# ML estimates for materials that may not exist

Within ML-r²SCAN+rVV10, Au₃Y₁₉Ba₂Se₁₅S₃ in P-4, no. 81 is found to have a reflectance at 550 nm of 30.7 %.